Within ML-RPBE, a Hf₃N(0001) slab (R3̄m) is found to have an adsorption energy of N by RPBE of -2.83 eV. a HfTi₄Sn(303̄1) slab (P6/mmm) was studied in ML-RPBE, where its adsorption energy of CH3 by RPBE equals -0.26 eV. a Ru₅HgSe(101) slab (P4/mmm) was studied in ML-DFT-r2SCAN, where its adsorption energy of O by r2SCAN equals -0.23 eV. an Y₄Co₃(211) slab (I4̄3d) was studied in ML-RPBE, where its adsorption energy of N by RPBE equals -1.92 eV. Within ML-RPBE, a MnZn₂Al(111) slab (P4/mmm) is found to have an adsorption energy of OH by RPBE of -0.42 eV. Within ML-DFT-r2SCAN, the (010) surface of SrZrO3 (Pnma) is found to have an adsorption energy of N by r2SCAN of 1.60 eV. Within an ML model of the study of adsorption in HSE06+D4 (starting from r2SCAN's structures), the (01-1) surface of Zr7SiO16 (P1) is found to have an adsorption energy of OH by HSE06+D4 of 1.42 eV. Within ML-BEEF-vdW, on RPBE's structures, a MgZrZn(100) slab (Cmcm) is found to have an adsorption energy of O by BEEF-vdW of -2.48 eV. a Cu₈ZnSi₂(511̄) slab (C2/m) was studied in an ML model of the study of adsorption in HSE06+D4 (starting from r2SCAN+rVV10's structures), where its adsorption energy of S by HSE06+D4 equals -1.35 eV. Within ML-DFT-r2SCAN, a Cu₃S₂(112̄0) slab (R3̄m) is found to have an adsorption energy of OOH by r2SCAN of 4.20 eV. a Mg₃As(101) slab (I4/mmm) was studied in ML-RPBE, where its adsorption energy of H by RPBE equals -0.32 eV. Within ML-DFT-r2SCAN, a Ba₃Y₂Sn₂Mo₅O₂₄(011̄) slab (P1̄) is found to have an adsorption energy of CO by r2SCAN of -0.48 eV.